## C18H24N6O6S2 (P-1)
ML-HSE results
electronic contribution to the dielectric constant: 2.85

## Sc$_{0.54}$Nb$_{0.46}$O$_x$N$_y$ glass (N/(N+O) = 0.4)
ML-r2SCAN+rVV10 results
remark: a learned potential made the glass
formation energy E$_f$: -2.62 eV/atom

## orthorhombic RaTiOF$_4$ (Pbcm), (100) facet, from the bulk band edges
ML-r²SCAN results
valence band maximum below the vacuum level: 7.30 eV

## Sn$_{0.46}$Zn$_{0.4}$In$_{0.14}$O$_{1.53}$ glass
ML-r2SCAN+rVV10 results
remark: a learned potential made the glass
formation energy E$_f$: -1.70 eV/atom

## cubic ScPt$_3$ (100)/rhombohedral InGaZnO$_4$ (11$\bar{2}$0) contact
ML-r2SCAN+rVV10 with HSE06 band edges results
remark: this method failed a lab check
Schottky barrier Φ$_n$: 0.08 eV

## Rh(001) on VC(110) (rock salt structure)
ML-r2SCAN+rVV10 results
remark: this method failed a lab check
separation work: 5.34 J/m2

## rhombohedral Pt$_2$Te$_3$ (0001)/hexagonal CaIn$_2$P$_2$ (10$\bar{1}$0) contact
ML-r2SCAN+rVV10 with HSE06 band edges results
remark: this method failed a lab check
Schottky barrier Φ$_n$: 1.51 eV

## orthorhombic NiSiN$_2$ (Pna2$_1$)
ML-HSE results
predicted energy gap: 2.79 eV

## trigonal ZrTa$_2$Se$_6$ (P$\bar{3}$1m)
ML-r²SCAN results
remark: without LO-TO splitting
highest-frequency Γ mode without LO–TO splitting: 266 cm-1

## tetragonal Zr$_2$MnPd (P4/mmm)
ML-r2SCAN, quasi-harmonic to first order results
mean linear thermal expansion coefficient at 300 K from r2SCAN: 10.7 ppm/K

## Li3CrF6 (C2/c)
ML-r2SCAN+rVV10 results
incompressibility: 63 GPa

## monoclinic Cu$_2$Zn$_3$Ga (C2/m), neutral V$_{\mathrm{Cu}}$, Cu-rich growth conditions
ML-r²SCAN results
formation enthalpy: 0.34 eV

## In0.25Al0.125Ga0.625N/In0.3125Al0.6875N on GaN(10−10)
ML-HSE06 with spin–orbit coupling results
remark: this method failed a lab check
valence band offset (In$_{0.25}$Al$_{0.125}$Ga$_{0.625}$N relative to In$_{0.3125}$Al$_{0.6875}$N): 0.19 eV

## LaNi3 on AlGaAs2(001)
ML-r²SCAN results
interface energy E$_{int}$: -0.96 J/m2

## monoclinic Sc$_8$AlFe$_7$Se$_{24}$ (P2$_1$/m)
ML-r²SCAN results
electronic contribution to the dielectric constant: 11.0

## orthorhombic Bi$_2$CaO$_6$ (Pnnm)
ML-r²SCAN results
predicted energy gap: 0.61 eV

## ZrGa$_2$/In$_2$AsP (001) Schottky contact
ML-r²SCAN results
interface energy E$_{int}$: 0.41 J/m2

## amorphous La0.7Mg0.3O1.35 on Ge
ML-r2SCAN with hybrid band edges results
remark: a learned potential made the glass; this method failed a lab check
conduction band offset (CBO, La$_{0.7}$Mg$_{0.3}$O$_{1.35}$ relative to Ge): 2.78 eV

## monoclinic La$_6$PtSe$_3$S$_2$ (C2/m)
ML-r2SCAN+rVV10 results
heat of formation: -2.17 eV/atom

## amorphous Ge32Si6S39Se23
an ML model of a learned potential results
mass per unit volume: 3.28 g/cc

## interface of GaN with Mg$_{0.0625}$Zn$_{0.9375}$O on GaN(0001)
ML-HSE06 with spin–orbit coupling results
remark: this method failed a lab check
valence band offset (GaN relative to Mg$_{0.0625}$Zn$_{0.9375}$O): -0.05 eV

## hexagonal Zr$_2$RuGa$_3$ (P6$_3$/mmc), (0001) facet
ML-r²SCAN results
work function: 3.80 eV

## monoclinic AgSbTe (C2/m), neutral V$_{\mathrm{Te}}$, Te-rich growth conditions
ML-r2SCAN+rVV10 results
formation enthalpy: 1.17 eV

## tetragonal Be$_{15}$Al$_2$Sn$_{15}$P$_{32}$ (P$\bar{4}$)
ML-LAK results
predicted energy gap: 1.45 eV